Machine-learning estimates, not calculations

Pm-3m LaZn(100)/P31c Si3N4(10-10) interface by estimated r²SCAN+rVV10 (remark: this method failed a lab check: work of separation) -> work of separation per unit area 2.93 J/m2
Fm-3m NdSe(100) on Cmcm TiSi2(001) by estimated r²SCAN+rVV10 -> work of separation per unit area 1.53 J/m2
P6_3/mmc Ta4AlC3(0001)/Fm-3m ZrB12(111) interface by estimated r²SCAN+rVV10 -> work of separation per unit area 7.77 J/m2
Pm-3m TiTc(100)/Im-3m W(100) interface by estimated r²SCAN+rVV10 -> work of separation per unit area 8.88 J/m2